Estimates for ideal, clean interfaces

compound & functional & remark & W_sep [J m-2] \\
\hline
tetragonal PbClF(001)/orthorhombic CuSbS₂(001) interface & ML-estimated r²SCAN+rVV10 & - & 0.25 \\
cubic Ir(111)/hexagonal Ru(101̄1) interface & ML-estimated r²SCAN+rVV10 & - & 6.1 \\
cubic LuPd(110)/antifluorite Rh₂P(110) interface & ML-estimated r²SCAN+rVV10 & - & 3.36 \\
cubic Co₂MnSi(110)/tetragonal Ta₃B₂(100) interface & ML-estimated r²SCAN+rVV10 & - & 4.26 \\
fluorite-type PtIn₂(110)/hexagonal HfB₂(101̄1) interface & ML-estimated r²SCAN+rVV10 & - & 2.43 \\
monoclinic TaSe₃(001)/cubic Fe(111) interface & ML-estimated r²SCAN+rVV10 & - & 2.3 \\
tetragonal TaO₂(101)/tetragonal Hf₅Te₄(110) interface & ML-estimated r²SCAN+rVV10 & - & 1.26 \\
CrSi2-type NbGe₂(0001)/cubic YbHg(100) interface & ML-estimated r²SCAN+rVV10 & - & 2.43 \\
tetragonal HfSiS(001)/D8m W₅Si₃(100) interface & ML-estimated r²SCAN+rVV10 & - & 1.31 \\
B2 NdZn(110)/rhombohedral NaRhO₂(101̄4) interface & ML-estimated r²SCAN+rVV10 & this method failed a lab check: work of separation & 2.6 \\
tetragonal CuAl₂(211)/body-centered cubic Li(100) interface & ML-estimated r²SCAN+rVV10 & - & 1.76 \\
cubic VN(100)/hexagonal ScB₂(112̄0) interface & ML-estimated r²SCAN+rVV10 & - & 2.82 \\
tetragonal WB(001)/rhombohedral NaScO₂(0001) interface & ML-estimated r²SCAN+rVV10 & this method failed a lab check: work of separation & 0.67 \\
rhombohedral Sb(0001)/cubic LaPt₂(110) interface & ML-estimated r²SCAN+rVV10 & - & 1.59 \\
I4/mcm CoSn2(100) on P63/mmc Sm(0001) & ML-estimated r²SCAN+rVV10 & - & 2.46 \\
Cmcm TaB(010) on I41/amd Sn(110) & ML-estimated r²SCAN+rVV10 & - & 3.46 \\
cubic Fe(111)/trigonal TiS₂(0001) interface & ML-estimated r²SCAN+rVV10 & this method failed a lab check: work of separation & 1.86 \\
tetragonal RbN₃(100)/monoclinic AlNbO₄(001) interface & ML-estimated r²SCAN+rVV10 & - & 0.65 \\
γ-Li₃PO₄(100)/zircon GdVO₄(110) interface & ML-estimated r²SCAN+rVV10 & - & 0.64 \\
body-centered cubic K(110)/orthorhombic HfSi₂(010) interface & ML-estimated r²SCAN+rVV10 & - & 1.04 \\
tetragonal NbPd₃(001)/GdFeO3-type SrRuO₃(010) interface & ML-estimated r²SCAN+rVV10 & - & 4.3 \\
P213 CoSi(110) on I4/mcm Ta2Ni(110) & ML-estimated r²SCAN+rVV10 & - & 4.89 \\
monoclinic Pt₅Se₄(001)/orthorhombic Rb₂S₅(001) interface & ML-estimated r²SCAN+rVV10 & this method failed a lab check: work of separation & 0.58 \\
face-centered cubic Rh(100)/B2 NdZn(100) interface & ML-estimated r²SCAN+rVV10 & - & 4.39 \\
t-HfO₂(101)/monoclinic ZnSiO₃(110) interface & ML-estimated r²SCAN+rVV10 & - & 1.5 \\
delafossite PtCoO₂(0001)/trigonal TiS₂(0001) interface & ML-estimated r²SCAN+rVV10 & this method failed a lab check: work of separation & 3.29 \\
cubic ZnSe₂(100)/cubic NaCl(100) interface & ML-estimated r²SCAN+rVV10 & - & 0.21 \\
tetragonal Ti₃Ge(101)/hexagonal K₃As(0001) interface & ML-estimated r²SCAN+rVV10 & this method failed a lab check: work of separation & 1.32 \\
SiO₂(101) [I4̄2d]/trigonal GaPO₄(0001) interface & ML-estimated r²SCAN+rVV10 & - & 2.92 \\
tetragonal YSi₂(001)/orthorhombic PdGe(011) interface & ML-estimated r²SCAN+rVV10 & - & 1.83 \\
γ-Ni(100)/H-phase Ti₂AlN(101̄0) interface & ML-estimated r²SCAN+rVV10 & - & 3.01 \\
Ir(111) deposited on Si-ended La₂SiO₅(010) & ML-estimated r²SCAN+rVV10 & this method failed a lab check: a work of adhesion's change between two substrates & 1.07 \\